Surrogate-model predictions

crystal  symmetry  case  theory  result
HfO2  Pca21  W on Hf's site next to interstitial Cu  ML-estimated hybrid DFT (HSE06)  binding energy of the complex for Fermi level at the host's own trapped hole's level (positive means attraction) -0.6 eV
alpha-GaN  -  hafnium incorporated on the gallium sublattice neighboring hydrogen in an interstitial position (Hf_Ga–Hᵢ)  ML-hybrid DFT (HSE06)  binding energy of the complex for Hf_Ga⁺ + Hᵢ⁻ ⇌ (Hf_Ga-Hᵢ)⁰ (positive means attraction) 1.19 eV